Neural-network predictions (not calculations).

With ML-r2SCAN+U, we obtain for triclinic LiCrVP₂O₁₀H₂ [P1, no. 1] a mh of 5.2 m0.
Calculations on monoclinic SnK₅P₃ [P2₁/c, no. 14] with ML-r2SCAN+rVV10 yield a mh of 4.2 m0.
Calculations on monoclinic calcium monofluorophosphate [P2₁/c, no. 14] with ML-r²SCAN yield a mh of 8.9 m0.
Calculations on monoclinic PbCoMnF₇ [Pm, no. 6] with ML-r2SCAN+U yield a mh of 10.4 m0.
Calculations on tetragonal ZnMg₄S₅ [I4̄m2, no. 119] with ML-r²SCAN yield a mh of 1.55 m0.
Calculations on triclinic GaSi₂₂Ge₈As₉ [P1̄, no. 2] with ML-r2SCAN+rVV10 yield a mh of 0.39 m0.
With ML-r2SCAN+rVV10, we obtain for triclinic PbEu₂Ba₂Cl₁₀ [P1, no. 1] a mh of 48 m0.
Calculations on Ba7Ca5Cr4N16 [P21] with ML-r²SCAN yield a mh of 9.0 m0.
Calculations on CaYScO4 [Pnma] with ML-r2SCAN+rVV10 yield a mh of 2.20 m0.
With ML-r²SCAN, we obtain for orthorhombic ScNa₃Si₂O₇ [Pnma, no. 62] a mh of 3.4 m0.
Calculations on La3AgSnS7 [P63] with ML-r²SCAN yield a mh of 1.51 m0.
With ML-HSE06 with spin-orbit coupling where it matters, averaged at 300 K, over all directions, we obtain for orthorhombic TiCs₄SiAs₄ [I222, no. 23] an average hole effective mass (HSE06) of 0.84 m0.
With ML-HSE06 with spin-orbit coupling where it matters, averaged at 300 K, over all directions, we obtain for tetragonal In₂GeSe [I4̄2d, no. 122] an average hole effective mass (HSE06) of 0.57 m0.
With ML-r²SCAN, we obtain for triclinic WTa₆PdLa₈O₃₂ [P1, no. 1] a mh of 7.2 m0.
With ML-r2SCAN+rVV10, we obtain for triclinic C₈H₁₁BeO₄ [P1̄, no. 2] a mh of 7.7 m0.
Calculations on monoclinic MoPdTeO₆ [C2/c, no. 15] with ML-r²SCAN yield a mh of 2.32 m0.
Calculations on monoclinic Ni₂Fe₃MnLa₉S₂₁ [Cm, no. 8] with ML-r²SCAN yield a mh of 5.7 m0.
Calculations on Cs4SnBr6 [R-3c] with ML-r2SCAN+rVV10 yield a mh of 6.4 m0.
With ML-r2SCAN+U, we obtain for Mo2OF8 [C2/m] a mh of 4.2 m0.
Calculations on triclinic Co₅Ta₂S₄O₁₆Cl₄ [P1̄, no. 2] with ML-r2SCAN+U yield a mh of 9.6 m0.
Calculations on orthorhombic CrAgF₄ [Pmna, no. 53] with ML-r2SCAN+U yield a mh of 6.6 m0.
Calculations on trigonal Cd₃Te₂Se [P3m1, no. 156] with ML-r2SCAN+rVV10 yield a mh of 0.64 m0.
With ML-r2SCAN+rVV10, we obtain for monoclinic AlLuBaTe₄ [P2₁/m, no. 11] a mh of 0.48 m0.
With ML-r2SCAN+U, we obtain for monoclinic FeZnBr₅ [C2/c, no. 15] a mh of 3.3 m0.